# Neural-network predictions for known or invented materials

According to ML-DFT (r2SCAN), a (013) slab of Zr3H2 (zirconium hydride) (Immm) has a surface energy per unit area of 1.65 J/m^2.

According to ML-DFT (r2SCAN), intermetallic LaCaGa3 (Cmcm) has a bare plasma frequency ωpl of 2.77 eV.

At the ML-DFT (r2SCAN) level, a dilute In solute in Au (Fm-3m) shows a heat of solution with respect to the pure elemental solute of -0.61 eV.

According to ML-DFT (r2SCAN), amorphous B21Co25Fe54 alloy (remark: a learned potential made the glass; the modulus is about 15% above a fully relaxed glass's) has a modulus of elasticity of 180 GPa.

According to ML-r²SCAN+rVV10, SbTe (R-3m) has an estimated band gap of 0.00 eV.

According to ML-DFT (r2SCAN), a neutral C vacancy in HfThC2 (hafnium thorium carbide) (P4/mmm) (C-rich) has a formation energy of 0.16 eV.

At the ML-r²SCAN+rVV10 with HSE06 band edges level, single-layer palladium disulfide contacted by nickel disilicide (111) (remark: this method failed a lab check) shows an electron Schottky barrier of 0.69 eV.

At the ML-DFT-PBEsol level, a (321)-oriented intermetallic Ti6IrGa surface (Pm-3) shows a work function of 3.68 eV.

According to ML-DFT (r2SCAN), intermetallic Fe3Pt25In4 (Fm-3m) has an estimated band gap of 0.00 eV.

At the ML-r²SCAN+rVV10 level, Y3Zr4Ti2Ge4 (yttrium zirconium titanium germanide) (Pm) shows a shear elastic modulus of 61 GPa.

At the ML-r²SCAN+rVV10 with HSE06 band edges level, zinc oxide (11-20) (P63mc) on lutetium tantalate (010) (P2/c) shows an Ev(ZnO) - Ev(LuTaO4) of 0.91 eV.

According to ML-DFT (r2SCAN), La6B3RuPt13 (P6/mmm) has a bare plasma frequency ωpl of 2.64 eV.

According to ML-DFT (r2SCAN), V2Be3Si (Cmcm) has a formation energy from the elements of -0.42 eV per atom.

At the ML-r²SCAN+rVV10 level, zinc (0001) deposited on beryllium oxide (11−20) (wurtzite type) (remark: this method failed a lab check) shows a separation work of 0.40 J/m^2.

At the ML-hybrid DFT (HSE06) level, O on As's site in Cu6Hg3As4S12 (R3) (remark: further charges may be stable) shows a (−/0) CTL above the VBM of 0.45 eV.

According to ML-DFT (r2SCAN), a lanthanum dihydride contact to O-terminated diamond (001) has an interface energy of -5.50 J/m^2.

According to ML-r²SCAN+rVV10, zirconium (0001) deposited on BaO-terminated barium zirconate (001) (cubic perovskite type) (remark: this method failed a lab check) has a separation work of 1.28 J/m^2.

According to ML-r²SCAN+rVV10 with HSE06 band edges, magnesium aluminate (110) (Fd-3m) on CaIn2P2 (10-10) (P63/mmc) has an Ev(MgAl2O4) - Ev(CaIn2P2) of -5.08 eV.

According to ML-r²SCAN+rVV10, a-Nb0.42Si0.32Al0.26O2.08 (remark: a learned potential made the glass) has a density of 3.31 g/cc.

According to ML-DFT (r2SCAN), NiN2Zn3 (P4/mmm) has a shear elastic modulus of 54 GPa.

At the ML-r²SCAN+rVV10 level, AgSe2O6F2 (R3) shows an electron effective mass of 5.0 m_0.

According to ML-DFT (r2SCAN), the (114) surface of FrMnTe2 (I-4m2) has a surface energy per unit area of 0.20 J/m^2.

According to ML-r²SCAN+rVV10 with HSE06 band edges, molybdenum disulfide (0001) (R3m) on InSbS3 (001) (Pnma) has an Ev(MoS2) - Ev(InSbS3) of 0.84 eV.

At the ML-r²SCAN+rVV10 level, a-Lu38S42Ta20 (remark: a learned potential made the glass) shows a density of 10.09 g/cc.